Surrogate-model predictions

## 4H-SiC, nearest-neighbor pair of an extra, interstitial F atom and B in place of one Si atom
ML-predicted HSE06 results
remark: shallow levels aren't counted
0/-2 level, VBM-referenced: 2.16 eV

## monoclinic ZrO2, interstitial Cu next to interstitial F
ML-predicted HSE06 results
remark: shallow levels aren't counted
transition level above valence band (+1/0): 2.56 eV

## ferroelectric orthorhombic HfO2, Ni atom occupying a Hf site paired with W substituting for Hf
estimated HSE06 results
remark: shallow levels aren't counted
energy of the -4/-6 transition above the valence band top: 5.5 eV

## β-Ga2O3 [C2/m], substitutional B on the Ga sublattice next to a Li_Ga substitution
estimated HSE06 results
remark: shallow levels aren't counted
thermodynamic charge transition level (-1/-2) from the valence band: 1.86 eV

## HfZrO4 [Pc], nearest-neighbor pair of a Zr_O substitution and B replacing a Hf atom, an ordered alloy
ML-predicted HSE06 results
remark: shallow levels aren't counted
thermodynamic charge transition level (-1/-2) from the valence band: 4.93 eV

## B4 ZnO, C_O-Zr_Zn complex
ML-HSE06 results
remark: shallow levels aren't counted
(+2/+1) level measured from the valence band maximum: 0.73 eV

## θ-Al2O3, Si_Al-Be_i pair
ML-HSE06 results
remark: shallow levels aren't counted
E(+1/-1) − E_VBM: 6.01 eV

## hexagonal La2O3 [P-3m1], C on La's site next to C on O's site
ML-HSE06 results
remark: shallow levels aren't counted
location of ε(+3/+1) above the valence band edge: 3.17 eV

## wurtzite GaN, interstitial cobalt next to interstitial lithium
ML-HSE06 results
remark: shallow levels aren't counted
+2/0 level, VBM-referenced: 3.15 eV

## α-quartz SiO2, nearest-neighbour pair of Zn substituting for Si and substitutional S on the O site
estimated HSE06 results
remark: shallow levels aren't counted
-1/-2 charge-state transition energy above the VBM: 4.3 eV

## β-Si3N4, Re_Si-Si_N pair
ML-predicted HSE06 results
remark: shallow levels aren't counted
transition level for -1/-2 relative to the VBM: 4.6 eV

## zircon-type HfSiO4, Be on Si's site next to Ga on Si's site
ML-estimated HSE06 results
remark: shallow levels aren't counted
thermodynamic +2/+1 level above the valence band: 0.07 eV

## cubic diamond (C), complex of a single Cl atom replacing C and Ni at an interstitial site at nearest-neighbour separation
surrogate HSE06 results
remark: shallow levels aren't counted
+2/+1 thermodynamic level (from VBM): 1.37 eV